Estimates, from a fitted model

# ML-estimated band gap [electron volts]
Mg<sub>2</sub>SiSe<sub>4</sub> = 3.02
KYb<sub>0.94</sub>Bi<sub>0.06</sub>O<sub>2</sub> = 4.04
Pb<sub>0.9</sub>Hg<sub>0.1</sub>Te = 0.27
Hf0.1Zr0.9S2O8 = 5.39
In2Sb4PtCl2O10 = 2.52
Mn2SiH2O5 = 4.95
Hf<sub>0.96</sub>Zr<sub>0.04</sub>O<sub>2</sub> = 5.64
trigonal CsNb<sub>3</sub>S<sub>2</sub>O<sub>12</sub> [P-3m1, #164] = 3.44